Estimates for ideal, clean interfaces

Formula	Theory	Work of separation [J/m²]
VB2(10-11) [P6/mmm]/TaN(10-10) [P-6m2]	surrogate r²SCAN+rVV10	2.09
CrO2(100) [P4_2/mnm]/Nb3Ge(110) [Pm-3n]	surrogate r²SCAN+rVV10	4.2